Throughout this document, values are a machine-learned model's estimates of what the named functional would produce, not calculations or measurements. Some random noise has been added.

ML-predicted r2SCAN+rVV10 puts the separation energy per unit area (after relaxation, impurity kept on the side that minimizes the energy) for the Pt(001)/PdCoO2(01-12) (delafossite structure) junction incorporating a sheet density of 1.2e15 S atoms per cm² (remark: this method has passed no lab check, and failed one on pairs that react) at 1.02 J/m2.
Within ML-predicted r2SCAN+rVV10, the work of separation (relaxed, with the impurity staying on whichever surface gives the lower energy) for Al(111)/TaSi2(11-21) (C40 structure) with C at 5.2 atoms per nm² between film and substrate (remark: this method has passed no lab check, and failed one on pairs that react) comes to 2.30 J/m2.
ML-predicted r2SCAN puts the relaxed separation energy per unit area for the Ca(001)/Ga2O3(100) (β-gallia structure) boundary decorated with 4.6e14 atoms/cm² of S (remark: not checked against measurements) at 1.27 J/m2.
[ML-predicted r2SCAN] The relaxed work of separation (impurity left on the energetically preferred surface) for Ni(111) on LiTaO3(11-20) (lithium niobate structure) with 11.1 H atoms per square nanometre between them (remark: not checked against measurements) is 0.38 J/m².
Evaluating the interfacial work of separation (both surfaces relaxed, impurity retained by the one that binds it more strongly) for the Al(001)/cubic perovskite-type SrVO3(110) interface with C at an areal density of 10.5 nm^-2 (remark: not checked against measurements) with ML-predicted r2SCAN gives 1.0 J/m².
For the Na(110)/rhombohedral perovskite-type LaAlO3(10-10) boundary decorated with Zr at 1.18 monolayer coverage (remark: not checked against measurements), the work of adhesion (energy per area to part the interface into relaxed surfaces, leaving the impurity where the energy is lower) at the ML-predicted r2SCAN level of theory is 0.9 J/m2.
